Output of a DFT surrogate (not calculations):

ML-DFT-r2SCAN run on orthorhombic Au3PtCa2 (Fmmm, orthorhombic) finished: lowest Drude plasma frequency = 3.87 eV
ML-DFT-r2SCAN run on tetragonal SnGaAgTi (P4/nmm, tetragonal) finished: lowest Drude plasma frequency = 3.77 eV
ML-DFT-r2SCAN run on orthorhombic Ga2Cu3La (Cmmm, orthorhombic) finished: lowest Drude plasma frequency = 4.99 eV
ML-DFT-r2SCAN run on monoclinic Ir3LaP2 (C2/m, monoclinic) finished: lowest Drude plasma frequency = 1.29 eV
ML-DFT-r2SCAN run on tetragonal Al5ZnCo2 (P42/m, tetragonal) finished: lowest Drude plasma frequency = 2.47 eV
ML-DFT-r2SCAN run on Pd9Ag2Rh (P4/m) finished: lowest Drude plasma frequency = 4.27 eV
ML-DFT-r2SCAN run on Mg4Pt2InSi (P-6m2) finished: lowest Drude plasma frequency = 1.42 eV
ML-DFT-r2SCAN run on orthorhombic PtMo3B3 (Immm, orthorhombic) finished: lowest Drude plasma frequency = 3.32 eV
ML-r2SCAN+rVV10 run on monoclinic K3Pu2SiTe6 (C2/m, monoclinic) finished: lowest Drude plasma frequency = 0.21 eV
ML-DFT-r2SCAN run on tetragonal SnGa4Au3La2 (P-4m2, tetragonal) finished: lowest Drude plasma frequency = 3.01 eV
ML-DFT-r2SCAN run on orthorhombic Pt4Ca3As4 (Pmmm, orthorhombic) finished: lowest Drude plasma frequency = 2.59 eV
ML-DFT-r2SCAN run on hexagonal Pt2CaGe (P6222, hexagonal) finished: lowest Drude plasma frequency = 2.29 eV
ML-DFT-r2SCAN run on Ni2InSn2 (Pmmn) finished: lowest Drude plasma frequency = 3.61 eV
ML-DFT-r2SCAN run on hexagonal CrMgEr (P-62m, hexagonal) finished: lowest Drude plasma frequency = 1.79 eV
ML-DFT-r2SCAN run on orthorhombic Nb3Si2GeIr3Rh3 (Cmmm, orthorhombic) finished: lowest Drude plasma frequency = 2.65 eV
ML-r2SCAN+rVV10 run on orthorhombic Co2La3Se (Immm, orthorhombic) finished: lowest Drude plasma frequency = 1.19 eV